# Estimates from a network trained on simulations

an ML model of a dielectric-dependent hybrid+SOC run on junction between β-Al1.5In0.5O3 and β-Al1.25In0.25Ga0.5O3, strained to β-AlIn0.25Ga0.75O3 (−201) (remark: this method failed a lab check) finished: conduction band offset ΔEc (positive if lower in β-Al1.5In0.5O3) = -0.23 eV
an ML model of a dielectric-dependent hybrid+SOC run on Sr0.5Ca0.5TiO3/K0.5Ag0.5Ta0.5Nb0.5O3 on NdGaO3(001) (remark: this method failed a lab check) finished: conduction band offset ΔEc (positive if lower in Sr0.5Ca0.5TiO3) = -0.48 eV
an ML model of a dielectric-dependent hybrid+SOC run on β-Al1.5Ga0.5O3/β-Al0.75In0.5Ga0.75O3 on β-AlGaO3(−201) (remark: this method failed a lab check) finished: conduction band offset ΔEc (positive if lower in β-Al1.5Ga0.5O3) = -1.20 eV
an ML model of a dielectric-dependent hybrid+SOC run on junction between Ba0.5Sr0.5TiO3 and PbTi0.75Ge0.25O3, strained to PbHfO3 (001) (remark: this method failed a lab check) finished: conduction band offset ΔEc (positive if lower in Ba0.5Sr0.5TiO3) = -0.07 eV
an ML model of a dielectric-dependent hybrid+SOC run on junction between β-Al0.25In0.5Ga1.25O3 and β-AlIn0.25Ga0.75O3, strained to β-Al0.75Ga1.25O3 (010) (remark: this method failed a lab check) finished: conduction band offset ΔEc (positive if lower in β-Al0.25In0.5Ga1.25O3) = 1.01 eV
an ML model of a dielectric-dependent hybrid+SOC run on junction between AgNbO3 and Ba0.5Pb0.5SnO3, strained to SrZrO3 (001) (remark: this method failed a lab check) finished: conduction band offset ΔEc (positive if lower in AgNbO3) = 0.10 eV
an ML model of a dielectric-dependent hybrid+SOC run on junction between LaGa0.5Y0.5O3 and LaAl0.25Sc0.75O3, strained to PbHf0.75Ti0.25O3 (001) (remark: this method failed a lab check) finished: conduction band offset ΔEc (positive if lower in LaGa0.5Y0.5O3) = -0.48 eV
an ML model of a dielectric-dependent hybrid+SOC run on junction between KTaO3 and SrGeO3, strained to KTa0.25Nb0.75O3 (001) (remark: this method failed a lab check) finished: conduction band offset ΔEc (positive if lower in KTaO3) = -1.36 eV
an ML model of a dielectric-dependent hybrid+SOC run on β-Al0.5In0.5GaO3/β-AlGaO3 on β-Al0.75Ga1.25O3(−201) (remark: this method failed a lab check) finished: conduction band offset ΔEc (positive if lower in β-Al0.5In0.5GaO3) = 0.87 eV
an ML model of a dielectric-dependent hybrid+SOC run on KTaO3/K0.5Ag0.5Ta0.25Nb0.75O3 on SrHf0.75Ti0.25O3(001) (remark: this method failed a lab check) finished: conduction band offset ΔEc (positive if lower in KTaO3) = -0.52 eV
an ML model of a dielectric-dependent hybrid+SOC run on BiYO3/Sr0.5Pb0.5Zr0.25Hf0.75O3 on BaSnO3(001) (remark: this method failed a lab check) finished: conduction band offset ΔEc (positive if lower in BiYO3) = 0.52 eV
an ML model of a dielectric-dependent hybrid+SOC run on junction between PbZrO3 and K0.5Ag0.5Ta0.5Nb0.5O3, strained to KTaO3 (001) (remark: this method failed a lab check) finished: conduction band offset ΔEc (positive if lower in PbZrO3) = -0.67 eV
an ML model of a dielectric-dependent hybrid+SOC run on SrHf0.5Ge0.5O3/NaNbO3 on SrZrO3(001) (remark: this method failed a lab check) finished: conduction band offset ΔEc (positive if lower in SrHf0.5Ge0.5O3) = -3.03 eV
an ML model of a dielectric-dependent hybrid+SOC run on junction between β-Al0.5Ga1.5O3 and β-Al0.25In0.25Ga1.5O3, strained to β-Al1.25In0.5Ga0.25O3 (010) (remark: this method failed a lab check) finished: conduction band offset ΔEc (positive if lower in β-Al0.5Ga1.5O3) = -0.47 eV
an ML model of a dielectric-dependent hybrid+SOC run on junction between PbTiO3 and NaTa0.25Sb0.75O3, strained to BaTiO3 (001) (remark: this method failed a lab check) finished: conduction band offset ΔEc (positive if lower in PbTiO3) = -0.40 eV
an ML model of a dielectric-dependent hybrid+SOC run on junction between β-Al0.5In0.25Ga1.25O3 and β-AlGaO3, strained to β-AlIn0.25Ga0.75O3 (−201) (remark: this method failed a lab check) finished: conduction band offset ΔEc (positive if lower in β-Al0.5In0.25Ga1.25O3) = 0.56 eV